Output of a DFT surrogate for possibly hypothetical materials (not calculations)

Within ML-r²SCAN+rVV10 with HSE06 band edges, the interface between Ni(001) and YOF(0001) is found to have an electron barrier height of 3.0 eV. Within ML-r²SCAN+rVV10 with HSE06 band edges, the interface between TiN(001) and SrO-terminated SrTiO3(001) is found to have an electron barrier height of 0.1 eV. the interface between Pt(111) and Y2Si2O7(110) was studied in ML-r²SCAN+rVV10 with HSE06 band edges, where its electron barrier height equals 3.3 eV. Within ML-r²SCAN+rVV10 with HSE06 band edges, Fe(110) on CaF2(110) (fluorite structure) is found to have an electron barrier height of 3.7 eV. the interface between Tl(0001) and NaCl(001) was studied in ML-r²SCAN+rVV10 with HSE06 band edges, where its electron barrier height equals 2.5 eV. Pt(111) on SnO2(110) (rutile structure) was studied in ML-r²SCAN+rVV10 with HSE06 band edges, where its electron barrier height equals 0.3 eV. the interface between Nb(110) and WO3(010) was studied in ML-r²SCAN+rVV10 with HSE06 band edges, where its electron barrier height equals -0.1 eV. the interface between Pd(001) and BeO(11−20) was studied in ML-r²SCAN+rVV10 with HSE06 band edges, where its electron barrier height equals 5.6 eV. Within ML-r²SCAN+rVV10 with HSE06 band edges, the interface between Sr(111) and YF3(111) is found to have an electron barrier height of 2.3 eV. Within ML-r²SCAN+rVV10 with HSE06 band edges, the interface between Rh(111) and SnO2-terminated BaSnO3(001) is found to have an electron barrier height of 0.3 eV. the interface between Cr(110) and β-gallia-structured Ga2O3(010) was studied in ML-r²SCAN+rVV10 with HSE06 band edges, where its electron barrier height equals 0.5 eV. Within ML-r²SCAN+rVV10 with HSE06 band edges, the interface between Pb(111) and CaSnO3(001) is found to have an electron barrier height of 0.7 eV.